Surrogate-model predictions

With ML-predicted hybrid DFT (HSE06), we obtain for Ge on Si's site next to I on C's site in 4H-SiC (P63mc) (remark: shallow levels aren't counted) a (0/+) CTL above the VBM of 2.74 eV.